formula, symmetry, theory, energy of formation [eV per atom]
Y(HSeO3)(SeO3)·2H2O, P2_12_12_1, ML-r²SCAN+rVV10, -1.46